Q: What does ML-r²SCAN give for BaRh6AlGe3 in P-6m2?
A: The bulk modulus is 165 GPa.